Estimated by a model fitted to DFT

indium(001) on monoclinic bismuth vanadate (010) by ML-estimated r²SCAN+rVV10 (remark: this method failed a lab check: work of separation) -> ideal work of separation (W_sep) 0.66 J m⁻²
BiCuS2(001) on Cu2CdSiTe4(001) by ML-estimated r²SCAN+rVV10 -> ideal work of separation (W_sep) 0.45 J m⁻²
BaPd(010) on tantalum(100) by ML-estimated r²SCAN+rVV10 -> ideal work of separation (W_sep) 2.01 J m⁻²
Pnma Ir2Si(100) on I41/amd Sn(100) by ML-estimated r²SCAN+rVV10 -> ideal work of separation (W_sep) 3.31 J m⁻²